Machine-learning estimates, not calculations

monoclinic molybdenum dioxide (010) on top of chromium (100) by ML-estimated r²SCAN+rVV10 → W_sep 2.37 J m-2
P63/mmc Ti2InN(0001) on R-3m PtTe(0001) by ML-estimated r²SCAN+rVV10 → W_sep 2.72 J m-2
lead (001) on a carbon (001) (diamond structure) substrate by ML-estimated r²SCAN+rVV10 (remark: this method failed its lab check) → W_sep 1.25 J m-2
monoclinic molybdenum ditelluride (001) on top of ditungsten carbide (101) by ML-estimated r²SCAN+rVV10 → W_sep 1.96 J m-2
La₂BiO₂ (103) on top of LaCd (100) by ML-estimated r²SCAN+rVV10 → W_sep 1.52 J m-2
LiTl (100) on top of t-HfO₂ (100) by ML-estimated r²SCAN+rVV10 (remark: this method failed a lab check: work of separation) → W_sep 1.77 J m-2
cobalt monoboride (001) on top of scandium monosulfide (100) by ML-estimated r²SCAN+rVV10 → W_sep 2.3 J m-2
niobium diboride (0001) on top of molybdenum monoboride (001) by ML-estimated r²SCAN+rVV10 → W_sep 5.74 J m-2